Machine-learning estimates, not calculations

Crystal & System & Functional & Binding energy for neutral defects (positive = bound) [eV] \\
\hline
alpha-aluminum oxide & lutetium–silicon defect pair (Lu_Al–Si_Al) & ML-predicted HSE06 & 0.49 \\